Output of a DFT surrogate for possibly hypothetical materials

According to ML-r²SCAN, CaRh$_{3}$ (R-3m) has a Drude plasma energy ħΩ_p of 3.82 eV.

At the ML-r²SCAN with HSE06 band edges level, the point defect Vac$_\text{O}$ in Ca$_{2}$CO$_{4}$ (Pnma) (remark: further charges may be stable) shows a (−1/0) thermodynamic transition level above the valence band edge of 6.13 eV.

According to ML-r²SCAN, Cu$_{9}$Zn$_{2}$Ge (Pmm2) has a ΔE$_{f}$ of -0.03 eV/atom.

According to ML-r²SCAN, La$_{4}$Co$_{3}$Zn (Pmm2) has a predicted bandgap of 0.00 eV.